At the ML-DFT (r2SCAN) level, TaNiAs (Pnma) shows a Fermi-level spin polarization magnitude of 1 %.